Learned estimates of DFT results for possibly hypothetical materials (not calculations):

Calculations on rocksalt TlI with ML-r²SCAN+rVV10 yield a hole mass of 0.39 m_e.

Calculations on amorphous Se0.42As0.29Te0.29 with ML-hybrid DFT (HSE06) (remark: a learned potential made the glass) yield an estimated gap without tail states of 1.71 eV.